Estimates, from a fitted model

Each compound, then its ML-estimated Debye temperature [K]
Sm3Os2O9 = 405
GdNi2C2 = 378
Li1.8Y0.2Pd3B = 246
LaCu2Sb2Se2O4 = 258
Ti3GaC2 = 700
GeF3 = 248
Na2GaNi2F9 = 424
SiBaSe = 243
TiMo5.6Nb1.4 = 396
Cs2SmO3 = 211
Zr2NiC = 408
CoB2 = 801
EuNiSi3 = 403
Pt0.97S1.97Se0.03 = 249
Si3Fe3V2S12 = 346
Mo0.71Re0.29 = 395
HfTaZr = 163
CuCo2S3.53Se0.47 = 358
PtIrVSi = 282
SrIr = 168
LiNiSb = 320
Yb6VSiSe8S = 224
Zr6RuSb2 = 301
Ir7Ti3 (I-43m) = 345